{"formula": "ZnSe(111)A/PtP2(100) heterojunction", "xc": "ML-r2SCAN+rVV10 with HSE06 band edges", "valence band offset (film relative to the substrate) [eV]": -0.58}
{"formula": "NaBr(110)/rhombohedral InSe(0001) heterojunction", "xc": "ML-r2SCAN+rVV10 with HSE06 band edges", "valence band offset (film relative to the substrate) [eV]": -1.26}
{"formula": "R-3m RbLaO2(10-14) on R-3c GaBO3(10-14)", "xc": "ML-r2SCAN+rVV10 with HSE06 band edges", "valence band offset (film relative to the substrate) [eV]": 2.71}
{"formula": "ZnSe(110)/Nb2O5(100) heterojunction", "xc": "ML-r2SCAN+rVV10 with HSE06 band edges", "valence band offset (film relative to the substrate) [eV]": 2.76}